Machine-learning estimates, not calculations

At the ML-predicted HSE06 level, the 1NN complex of the I_O substitutional defect with the In monovacancy in bixbyite In2O3 (remark: shallow levels aren't counted) shows a transition level above valence band (+1/0) of 1.81 eV. At the ML-estimated HSE06 level, a nearest-neighbor pair of a Mn atom at an interstitial site and a Fe_i interstitial in hexagonal La2O3 (remark: shallow levels aren't counted) shows a location of ε(-1/-3) above the valence band edge of 5.22 eV. According to ML-predicted HSE06, the Ta_Hf-Li_i pair in m-HfO2 (remark: shallow levels aren't counted) has a +1/0 charge-state transition energy above the VBM of 4.78 eV. At the surrogate HSE06 level, the first-neighbour pair formed by I substituting for O and a single P atom replacing O in quartz-type GeO2 (remark: shallow levels aren't counted) shows a (+4/+2) level measured from the valence band maximum of 0.84 eV. At the ML-predicted HSE06 level, the 1NN complex of one N atom in place of a host O atom with the Se_O substitutional defect in α-Al2O3 (remark: shallow levels aren't counted) shows a transition level above valence band (+1/0) of 2.74 eV. According to estimated HSE06, the Sn_Mg-Cr_i complex in MgO (space group Fm-3m) (remark: shallow levels aren't counted) has a +2/+1 level relative to the VBM of 4 eV. At the estimated HSE06 level, the Li_Al-Si_Al pair in rhombohedral LaAlO3 (remark: shallow levels aren't counted) shows a location of ε(0/-1) above the valence band edge of 0.81 eV. At the surrogate HSE06 level, the nearest-neighbour pair of an extra Fe atom between lattice sites and the F_i defect in 4H-SiC (space group P63mc) (remark: shallow levels aren't counted) shows a +2/+1 charge-state transition energy above the VBM of 0.17 eV. At the ML-HSE06 level, Sn substituting for Ga next to interstitial Li in zinc-blende GaAs (space group F-43m) (remark: shallow levels aren't counted) shows a thermodynamic charge transition level (+2/0) from the valence band of 1.21 eV. At the surrogate HSE06 level, Mo on the In site paired with substitutional Ti on the In sublattice in zinc-blende InP (remark: shallow levels aren't counted) shows a ε(+3/+2) referenced to the valence band edge of 0.18 eV. At the surrogate HSE06 level, the 1NN complex of one Ni atom in an interstitial position with one Na atom in an interstitial position in wurtzite ZnO (remark: shallow levels aren't counted) shows a transition level above valence band (+3/+2) of 0.46 eV. According to estimated HSE06, Ca on the Zn site paired with a Ga vacancy in crystalline InGaZnO4, with Ga and Zn ordered in rows (remark: shallow levels aren't counted) has a thermodynamic 0/-3 level above the valence band of 1.76 eV. According to ML-estimated DFT-HSE06, tin-site rhenium complexed with interstitial vanadium in tetragonal rutile O2Sn (remark: shallow levels aren't counted) has a double donor level (+2/+1) above Ev of 2.21 eV. At the estimated HSE06 level, a vanadium interstitial neighboring F replacing O in α-quartz SiO₂ (space group P3₂21) (remark: shallow levels aren't counted) shows a charge-state transition level (+3/+2) referenced to the VBM of 2.36 eV. According to estimated HSE06, Ca replacing an Al atom next to a Cl_i interstitial in wurtzite AlN (remark: shallow levels aren't counted) has a transition level for +2/+1 relative to the VBM of 0.1 eV. At the ML-HSE06 level, the N_O substitutional defect and substitutional Y on the Ga site side by side in monoclinic Ga2O3 (remark: shallow levels aren't counted) shows a transition level above valence band (+1/0) of 1.77 eV.